Calculated results with some random noise added

{"compound": "monoclinic HfO2", "space_group": "P21/c", "system": "Ca replacing a Hf atom next to substitutional Mg on the Hf sublattice", "method": "approximate HSE06", "remark": "the host may rearrange around Ca_Hf–Mg_Hf(-2); Ca_Hf–Mg_Hf(-4) may not be converged", "transition level above valence band (-2/-4) [eV]": 2.3}
{"compound": "4H-SiC", "system": "F on C's site next to interstitial O", "method": "approximate HSE06", "association energy for F_C(0) + O_i(0) → F_C–O_i(0) [eV]": 4.7}
{"compound": "β-Si3N4", "system": "C at a site normally held by N immediately neighbouring the Mg-on-Si substitution", "method": "approximate HSE06", "remark": "C_N–Mg_Si(+3) can rearrange into a lower defect; C_N–Mg_Si can rearrange into a lower defect", "Fermi-level-dependent binding energy at the valence band's top [eV]": 1.74}
{"compound": "α-quartz SiO2", "system": "F interstitial paired with substitutional B on the Si site at nearest-neighbour distance", "method": "approximate HSE06", "remark": "B_Si–F_i(0) can rearrange into a lower defect; B_Si–F_i can rearrange into a lower defect; F_i can rearrange into a lower defect", "binding energy in the neutral charge state [eV]": 2.89}
{"compound": "wurtzite AlN", "system": "one Ti atom in place of a host Al atom directly beside one Ga atom in place of a host Al atom", "method": "approximate HSE06", "complex binding energy, Ga_Al(0) + Ti_Al(-1) → Ga_Al–Ti_Al(-1) [eV]": -0.44}
{"compound": "HfZrO4", "space_group": "Pc", "system": "W on Hf's site next to a vacancy of Zr, an ordered alloy", "method": "approximate HSE06", "remark": "some electrons of W_Hf–v_Zr(-7) may be the host's own; W_Hf–v_Zr(-7) may not be converged; some electrons of W_Hf(-3) may be the host's own; v_Zr can rearrange into a lower defect; a level of W_Hf–v_Zr may be missing", "fixed-charge binding energy (q = -7) [eV]": -1.12}
{"compound": "corundum (Al2O3)", "system": "substitutional F on the O site in the first coordination shell of an interstitial H atom", "method": "approximate HSE06", "binding energy (attraction positive) for F_O(+1) + H_i(+1) → F_O–H_i(+2) [eV]": -0.25}
{"compound": "monoclinic ZrO2", "space_group": "P21/c", "system": "1NN complex of the O monovacancy with one Nb atom in place of a host Zr atom", "method": "approximate HSE06", "binding energy of the -3 complex [eV]": 0.32}
{"compound": "diamond cubic Si", "space_group": "Fd-3m", "system": "first-neighbour pair formed by the S-on-Si substitution and the P_Si substitutional defect", "method": "approximate HSE06", "binding energy in the neutral charge state [eV]": 1.29}
{"compound": "C", "space_group": "Fd-3m", "system": "C_i-H_i complex", "method": "approximate HSE06", "ε(0/-1) referenced to the valence band edge [eV]": 4.68}
{"compound": "wurtzite GaN", "system": "vacancy left by a missing Ga atom in the first coordination shell of Zn substituting for Ga", "method": "approximate HSE06", "remark": "Zn_Ga–v_Ga can rearrange into a lower defect", "binding energy (positive if they attract) (Zn_Ga(-1) + v_Ga(-2) → Zn_Ga–v_Ga(-3)) [eV]": -0.85}
{"compound": "β-Ga2O3", "space_group": "C2/m", "system": "Cl_O-Li_Ga complex", "method": "approximate HSE06", "+1/0 level, VBM-referenced [eV]": 1.27}